Machine-learning estimates, not calculations

Calculations on Hᵢ diffusion in silica (P3₂21) (α-quartz, +1 charge state) with ML-estimated r2SCAN yield a migration barrier of 0.47 eV.
Calculations on the sodium-tin pair (Na_Al–Sn_Al) in aluminum nitride with ML-HSE06 yield a pair binding energy for n-type limit, EF = Ec (energy cost of separating the pair) of -0.53 eV.
With estimated HSE06, we obtain for the aluminum-lanthanum pair (Al_B–La_B) in boron nitride (F-43m) (remark: shallow levels aren't counted) a (+1/0) level relative to the valence band maximum of 1.1 eV.
Calculations on Be on Ga's site next to Sc on Ga's site in zinc-blende GaAs (F-43m) with estimated HSE06 yield a pair binding energy for (Be_Ga-Sc_Ga)⁻¹ formed from Be_Ga⁻¹ + Sc_Ga⁰ (energy cost of separating the pair) of 0.03 eV.
Calculations on the oxygen-fluorine pair (O_S–Fᵢ) in 2H-molybdenum disulfide with ML-predicted HSE06 yield a pair binding energy for neutral defects (energy cost of separating the pair) of 0.34 eV.
Calculations on Ti migration by the interstitial mechanism in ZnS (F-43m) (zinc-blende, charge 0) with surrogate r2SCAN yield a migration barrier of 1.19 eV.
Calculations on B on Hf's site next to N on O's site in monoclinic HfO2 (P21/c) with ML-HSE06 yield a pair binding energy for Fermi level at the host's own trapped hole's level (energy cost of separating the pair) of 3.02 eV.
Calculations on the gold-tin pair (Au_Si–Sn_Si) in silicon with ML-predicted HSE06 yield a pair binding energy for (Au_Si-Sn_Si)⁻¹ formed from Au_Si⁻¹ + Sn_Si⁰ (energy cost of separating the pair) of 0.23 eV.
Calculations on the lanthanum-beryllium pair (La_Al–Beᵢ) in α-alumina with ML-HSE06 (remark: shallow levels aren't counted) yield a (+2/0) level relative to the valence band maximum of 5.89 eV.
Calculations on the sulfur-zinc pair (S_Ge–Zn_Ge) in germanium with ML-estimated HSE06 yield a pair binding energy for n-type limit, EF = Ec (energy cost of separating the pair) of 0.97 eV.
With estimated r2SCAN, we obtain for Te migration by the vacancy mechanism in GaN (P63mc) (wurtzite, on N's site, paired with a vacancy of N, charge -2) a migration barrier of 4.59 eV.
With ML-predicted HSE06, we obtain for B on Si's site next to Mn on Si's site in beta-Si3N4 (P63/m) (remark: shallow levels aren't counted) a (-2/-3) level relative to the valence band maximum of 3.91 eV.
With ML-predicted r2SCAN, we obtain for vacancy-mediated palladium diffusion on the nitrogen sublattice in tantalum nitride (P-6m2) (WC-type) a migration barrier of 4.71 eV.
With estimated HSE06, we obtain for the gallium-selenium pair (Ga_La–Se_O) in A-lanthanum oxide a pair binding energy for EF = Ev + Eg/2 (energy cost of separating the pair) of 1.21 eV.
Calculations on the chlorine-scandium pair (Cl_C–Sc_Si) in 4H-silicon carbide (P6₃mc) with surrogate HSE06 (remark: shallow levels aren't counted) yield a (+1/0) level relative to the valence band maximum of 2.6 eV.
Calculations on the boron-silicon pair (B_Zr–Si_Zr) in ordered Hf₀.₅Zr₀.₅O₂ (Pc) (an ordered alloy) with estimated HSE06 yield a pair binding energy for (B_Zr-Si_Zr)⁻³ formed from B_Zr⁻¹ + Si_Zr⁻² (energy cost of separating the pair) of 0.63 eV.
With surrogate HSE06, we obtain for the zirconium-lithium pair (Zr_Ge–Liᵢ) in rutile germanium dioxide a pair binding energy for (Zr_Ge-Liᵢ)⁺¹ formed from Zr_Ge⁰ + Liᵢ⁺¹ (energy cost of separating the pair) of 0.09 eV.
Calculations on the bromine-zinc pair (Br_F–Zn_Ca) in alpha-calcium fluoride with ML-estimated HSE06 (remark: shallow levels aren't counted) yield a (+3/+2) level relative to the valence band maximum of 0.65 eV.
Calculations on Y on Zn's site next to interstitial C in ZnTe (F-43m) with ML-HSE06 yield a pair binding energy for (Y_Zn-Cᵢ)⁺¹ formed from Y_Zn⁺¹ + Cᵢ⁰ (energy cost of separating the pair) of 0.49 eV.
Calculations on the beryllium-magnesium pair (Be_Ti–Mg_Ti) in rutile titanium dioxide with ML-predicted HSE06 (remark: shallow levels aren't counted) yield a (+1/0) level relative to the valence band maximum of 0.33 eV.
With surrogate HSE06, we obtain for the iron-manganese pair (Fe_Ga–Mnᵢ) in monoclinic gallium oxide (remark: shallow levels aren't counted) a (0/-1) level relative to the valence band maximum of 4.01 eV.
With surrogate HSE06, we obtain for Cl on P's site next to a vacancy of In in zinc-blende InP (F-43m) a pair binding energy for (Cl_P-V_In)⁺¹ formed from Cl_P⁺² + V_In⁻¹ (energy cost of separating the pair) of 1.89 eV.
With surrogate r2SCAN, we obtain for Cᵢ diffusion in cuprous oxide (Pn-3m) (cuprite, +2 charge state) a migration barrier of 0.99 eV.
With estimated r2SCAN, we obtain for Moᵢ diffusion in ordered In₀.₅Ga₀.₅As (P-4m2) (ordered zinc-blende, +4 charge state) a migration barrier of 1.33 eV.
With ML-r2SCAN, we obtain for Snᵢ diffusion in lithium tantalate (R3c) (rhombohedral, +4 charge state) a migration barrier of 2.96 eV.
Calculations on Li on W's site next to Li on W's site in 2H-WS2 (P63/mmc) with estimated HSE06 (remark: shallow levels aren't counted) yield a (-1/-2) level's depth below the conduction band minimum of 0.85 eV.
With estimated HSE06, we obtain for La on Sn's site next to P on O's site in rutile SnO2 (P42/mnm) a pair binding energy for (La_Sn-P_O)⁺⁵ formed from La_Sn⁰ + P_O⁺⁵ (energy cost of separating the pair) of 2.71 eV.
With ML-estimated HSE06, we obtain for Cᵢ diffusion in zirconia (P4₂/nmc) (tetragonal, +4 charge state) a migration barrier of 1.48 eV.
With ML-estimated r2SCAN, we obtain for Pdᵢ diffusion in yttrium fluoride (Pnma) (orthorhombic, neutral) a migration barrier of 0.81 eV.
With ML-predicted HSE06, we obtain for the molybdenum-beryllium pair (Mo_Al–Beᵢ) in aluminum arsenide (remark: shallow levels aren't counted) a (0/-1) level's depth below the conduction band minimum of 0.38 eV.
With surrogate HSE06, we obtain for the indium-cobalt pair (In_W–Coᵢ) in 2H-tungsten diselenide a pair binding energy for p-type limit, EF = Ev (energy cost of separating the pair) of 0.39 eV.
Calculations on the silver-nitrogen pair (Ag_Si–N_Ge) in zinc-blende Si₀.₅Ge₀.₅ (F-43m) (an ordered alloy) with ML-predicted HSE06 (remark: shallow levels aren't counted) yield a (0/-1) level relative to the valence band maximum of 0.43 eV.